# Properties predicted by machine learning for known or invented materials

Calculations on Mo<sub>2</sub>WNb<sub>2</sub>O<sub>14</sub> [C2/m, no. 12] with ML-r²SCAN + spin-orbit coupling yield a conduction-band spin-splitting constant α of 0.0000 eV Å.